Estimated by a model fitted to DFT

| Formula | System | Method | Remark | Transition level below conduction band (-2/-4) [eV] |
|---|---|---|---|---|
| m-HfO2 | Na on Hf's site next to interstitial F | ML-predicted HSE06 | shallow levels aren't counted | 3.24 |